Estimated by a model fitted to DFT

estimated r²SCAN+rVV10 gives Pbam PbZrO$_3$ (100)/I$\bar{4}$2d AgInS$_2$ (110) a work of separation of 0.74 J/m². estimated r²SCAN+rVV10 gives the interface between Sn (100) and ZrO$_2$ (111) (baddeleyite type) (remark: this method failed a lab check: a work of adhesion's change between two substrates) a work of separation of 0.46 J/m². estimated r²SCAN+rVV10 gives Fm$\bar{3}$m Rh (110)/Fdd2 Ag$_2$O$_3$ (010) (remark: this method failed a lab check: work of separation) a work of separation of 4.28 J/m². estimated r²SCAN+rVV10 gives P4$_1$2$_1$2 TeO$_2$ (100)/R$\bar{3}$c TeO$_3$ (01$\bar{1}$2) a work of separation of 0.82 J/m². estimated r²SCAN+rVV10 gives C2/m Ni3Sn4(001) on Fd-3m Ti2C(100) a work of separation of 2.47 J/m². estimated r²SCAN+rVV10 gives Pm-3m ZrRh3(111) on P-3m1 La2O2S(0001) (remark: this method failed a lab check: work of separation) a work of separation of 1.55 J/m². estimated r²SCAN+rVV10 gives Pm$\bar{3}$m PrCd (100)/Aem2 Bi$_2$TeO$_5$ (100) (remark: this method failed a lab check: work of separation) a work of separation of 3.56 J/m². estimated r²SCAN+rVV10 gives P4$_2$/mnm Bi$_2$MgO$_6$ (100)/P4/nmm LiOH (001) a work of separation of 0.34 J/m². estimated r²SCAN+rVV10 predicts that P4$_2$/mnm V$_8$N (100)/R$\bar{3}$m RbDyO$_2$ (0001) (remark: this method failed a lab check: work of separation) has a work of separation of 0.52 J/m². estimated r²SCAN+rVV10 gives Pnma Ir$_3$Si$_4$ (100)/P4$_2$/mnm GeO$_2$ (110) (remark: this method failed a lab check: work of separation) a work of separation of 1.83 J/m². estimated r²SCAN+rVV10 gives Fd$\bar{3}$m LaMg$_2$ (100)/P4/nmm AgLaOS (102) (remark: this method failed a lab check: work of separation) a work of separation of 1.76 J/m². estimated r²SCAN+rVV10 gives I4/mcm Zr$_2$Si (211)/R$\bar{3}$c GaBO$_3$ (10$\bar{1}$1) (remark: this method failed a lab check: work of separation) a work of separation of 2.18 J/m². estimated r²SCAN+rVV10 predicts that Fm$\bar{3}$m Pb (111)/Pnma CoB (001) has a work of separation of 2.4 J/m². estimated r²SCAN+rVV10 gives Fd$\bar{3}$m MgCu$_2$ (100)/Cmcm Zr$_3$AlN (021) a work of separation of 2.97 J/m². estimated r²SCAN+rVV10 gives P2$_1$3 PdGa (110)/P4/mcc NbTe$_4$ (100) a work of separation of 1.2 J/m². estimated r²SCAN+rVV10 gives Fm$\bar{3}$m SrO (100)/Fm$\bar{3}$m NaBr (110) a work of separation of 0.37 J/m². estimated r²SCAN+rVV10 predicts that Cr(110) on Sr-ended SrSnO3(010) (orthorhombic perovskite structure) (remark: this method failed a lab check: a work of adhesion's change between two substrates) has a work of separation of 1.43 J/m². estimated r²SCAN+rVV10 gives V(100) [Im3̄m] grown on RbLaS₂(101̄4) [R3̄m] (remark: this method failed a lab check: work of separation) a work of separation of 1.16 J/m². estimated r²SCAN+rVV10 gives P6$_3$/mmc Sr (10$\bar{1}$0)/Fm$\bar{3}$m RbBr (100) (remark: this method failed a lab check: work of separation) a work of separation of 0.23 J/m². estimated r²SCAN+rVV10 gives I4/mmm TiAl$_3$ (001)/C2/m TaAs$_2$ (20$\bar{1}$) a work of separation of 2.87 J/m². estimated r²SCAN+rVV10 predicts that Imma BaPbO$_3$ (110)/I$\bar{4}$2d MgSiAs$_2$ (100) has a work of separation of 2.47 J/m². estimated r²SCAN+rVV10 predicts that P$\bar{6}$m2 TaN (10$\bar{1}$1)/F$\bar{4}$3m ZnSe (110) (remark: this method failed a lab check: work of separation) has a work of separation of 2.38 J/m². estimated r²SCAN+rVV10 gives I4/mcm CuAl$_2$ (211)/I4/mcm TiSb$_2$ (110) a work of separation of 1.87 J/m². estimated r²SCAN+rVV10 gives Im$\bar{3}$m Fe (100)/Fd$\bar{3}$m LaMg$_2$ (100) a work of separation of 2.59 J/m². estimated r²SCAN+rVV10 predicts that Fm$\bar{3}$m Cu (111)/R$\bar{3}$ NiTiO$_3$ (0001) (remark: this method failed a lab check: work of separation) has a work of separation of 1.34 J/m². estimated r²SCAN+rVV10 gives P6$_3$/mcm Zr$_5$Al$_3$C (0001)/P6/mmm LaCu$_2$ (0001) a work of separation of 3.11 J/m². estimated r²SCAN+rVV10 predicts that Fm$\bar{3}$m K$_2$O (110)/F$\bar{4}$3m GaAs (110) has a work of separation of 0.9 J/m². estimated r²SCAN+rVV10 predicts that Fm$\bar{3}$m Ag (111)/P4/mmm MnPt (110) has a work of separation of 2.65 J/m². estimated r²SCAN+rVV10 gives P63mc InN(11-20) on R3c Ag3AsS3(11-20) a work of separation of 1.03 J/m². estimated r²SCAN+rVV10 gives CoAl(110) on Mo-ended Mo3Si(110) (A15 structure) (remark: this method has passed no lab check, and failed one on pairs that react) a work of separation of 4.49 J/m². estimated r²SCAN+rVV10 gives Pm$\bar{3}$m BaSnO$_3$ (100)/I$\bar{4}$ ZnIn$_2$Se$_4$ (100) a work of separation of 0.33 J/m². estimated r²SCAN+rVV10 predicts that Fm$\bar{3}$m PbS (110)/Fddd Ag$_2$SeO$_4$ (001) has a work of separation of 0.65 J/m².